Machine-learning estimates, not calculations

crystal & symmetry & system & theory & migration barrier [eV] \\
\hline
orthorhombic Si$_2$N$_2$O & No. 36 & tin diffusing interstitially, charge state 0 & estimated HSE06 hybrid DFT & 0.86 \\
zinc blende ZnTe & No. 216 & vacancy-assisted diffusion of substitutional silicon on tellurium sites, charge state -2 & surrogate HSE06 hybrid DFT & 2.1 \\